Neural-network predictions for known or invented materials (not first-principles results)

ML-r²SCAN run on Li7TaSe6O24 (space group #148) finished: energy of formation including the spin-orbit interaction = -1.44 eV/atom
ML-r²SCAN run on Ta2PtSrO8 (space group #15) finished: elastic constant C13 = 87 GPa